Estimated by a model fitted to DFT

Q: What does ML-predicted r²SCAN+rVV10 give for a film of fcc Co(111) on fcc Pt(111)?
A: The work per unit area to separate the interface into two free surfaces is 4.6 J/m².

Task: estimate the ML-predicted r²SCAN+rVV10 result for Ca(111) on LaPO4(010) (monazite structure) (remark: this method failed a lab check: a work of adhesion's change between two substrates).
Answer: reversible work per unit area to separate the interface into two free surfaces 0.8 J/m²

Task: estimate the ML-predicted r²SCAN+rVV10 result for a film of tetragonal InPS4(100) on rutile CoF2(101).
Answer: work per unit area to separate the interface into two free surfaces 0.4 J/m²

Q: What does ML-predicted r²SCAN+rVV10 give for a film of hexagonal ScB2(0001) on tetragonal TiSb2(101)?
A: The work per unit area to separate the interface into two free surfaces is 2.8 J/m².

Q: What does ML-predicted r²SCAN+rVV10 give for Fm-3m NbN(100) on Pnma CaSc2O4(001) (remark: this method failed a lab check: work of separation)?
A: The work per unit area to separate the interface into two free surfaces is 1.9 J/m².

Q: What does ML-predicted r²SCAN+rVV10 give for a film of orthorhombic MoP2(010) on tetragonal Zr9S2(001)?
A: The work per unit area to separate the interface into two free surfaces is 3.9 J/m².

Q: What does ML-predicted r²SCAN+rVV10 give for a film of CsCl-type NdZn(100) on fcc Cu(100)?
A: The work per unit area to separate the interface into two free surfaces is 2.9 J/m².

Q: What does ML-predicted r²SCAN+rVV10 give for a film of fcc Au(111) on cubic LaRh2(100)?
A: The work per unit area to separate the interface into two free surfaces is 2.8 J/m².

Task: estimate the ML-predicted r²SCAN+rVV10 result for the Pb(111)/CaWO4(112) (scheelite type) interface (remark: this method failed a lab check: a work of adhesion's change between two substrates).
Answer: reversible work per unit area to separate the interface into two free surfaces 0.4 J/m²

Task: estimate the ML-predicted r²SCAN+rVV10 result for a film of B2 TiTc(100) on hexagonal YB2(10-11).
Answer: work per unit area to separate the interface into two free surfaces 4.4 J/m²

Task: estimate the ML-predicted r²SCAN+rVV10 result for the CuAu(101)/SiC(110) (zinc blende structure) interface (remark: this method failed its lab check).
Answer: reversible work per unit area to separate the interface into two free surfaces 2.5 J/m²

Task: estimate the ML-predicted r²SCAN+rVV10 result for a film of rhombohedral PdCoO2(0001) on monoclinic Nb2O5(100) (remark: this method failed a lab check: work of separation).
Answer: work per unit area to separate the interface into two free surfaces 2.4 J/m²

Task: estimate the ML-predicted r²SCAN+rVV10 result for Fm-3m Co(111) on F-43m ZnS(110) (remark: this method failed a lab check: work of separation).
Answer: work per unit area to separate the interface into two free surfaces 1.6 J/m²

Q: What does ML-predicted r²SCAN+rVV10 give for a film of hexagonal C(0001) on monoclinic TaTe2(20-1)?
A: The work per unit area to separate the interface into two free surfaces is 0.3 J/m².

Task: estimate the ML-predicted r²SCAN+rVV10 result for a film of tetragonal AgTcO4(001) on tetragonal RbAlF4(001).
Answer: work per unit area to separate the interface into two free surfaces 0.2 J/m²

Task: estimate the ML-predicted r²SCAN+rVV10 result for a film of hexagonal Zn(0001) on orthorhombic PtGe(011).
Answer: work per unit area to separate the interface into two free surfaces 1.5 J/m²